CaFe6Ge4 (R-3m) | ML-r2SCAN meta-GGA | formation energy -0.15 eV per atom
Li3PaZn2Te6 (C2/m) | ML-r²SCAN+rVV10 | formation energy -0.85 eV per atom
NaNbO6SrV (Pm) | ML-r²SCAN+U | formation energy -2.89 eV per atom
Co2O (P21/c) | ML-r2SCAN meta-GGA | formation energy -0.54 eV per atom